Machine-learning estimates, not calculations

film of tetragonal tantalum arsenide (101) on cubic lead sulfide (100) by ML-predicted r2SCAN+rVV10 (remark: this method failed a lab check: work of separation) => work of separation 1.11 J/m²
film of hexagonal tantalum disilicide (10-10) on cubic lithium sulfide (110) by ML-predicted r2SCAN+rVV10 (remark: this method failed a lab check: work of separation) => work of separation 1.11 J/m²